Machine-learning estimates, not calculations

- Zr₅Al₃C(0001)/YGa₂(0001) interface: ML-predicted r2SCAN+rVV10 work of separation 2.7 J/m²